Machine-learning estimates, not calculations

With estimated r2SCAN+rVV10, we obtain for hexagonal MoN(10-10) on a cubic NaCl(100) substrate (remark: this method failed a lab check: work of separation) a work per unit area to separate the interface into two free surfaces of 0.58 J/m2.
With estimated r2SCAN+rVV10, we obtain for Fm-3m Cs2PtCl6(100) on I4/mmm Sr4As2O(001) a work per unit area to separate the interface into two free surfaces of 0.25 J/m2.
With estimated r2SCAN+rVV10, we obtain for tetragonal CuMnAs(100) on a hexagonal NbSe2(0001) substrate a work per unit area to separate the interface into two free surfaces of 1.1 J/m2.
Calculations on antifluorite Rh2P(100) on a tetragonal MnIr(101) substrate with estimated r2SCAN+rVV10 yield a work per unit area to separate the interface into two free surfaces of 4.6 J/m2.
With estimated r2SCAN+rVV10, we obtain for P63/mcm Ti5Si3(0001) on P63/mmc TlInS2(0001) (remark: this method failed a lab check: work of separation) a work per unit area to separate the interface into two free surfaces of 1.38 J/m2.
Calculations on B2 TbMg(110) on a cubic Sr3SnO(110) substrate with estimated r2SCAN+rVV10 yield a work per unit area to separate the interface into two free surfaces of 0.99 J/m2.
With estimated r2SCAN+rVV10, we obtain for Be(0001)/Co2Si-type Ni2Si(210) (remark: this method has passed no lab check, and failed one on pairs that react) a reversible work per unit area to separate the interface into two free surfaces of 3.78 J/m2.
With estimated r2SCAN+rVV10, we obtain for I-4 Zr3Te(110) on Fm-3m Pt(100) a work per unit area to separate the interface into two free surfaces of 6.19 J/m2.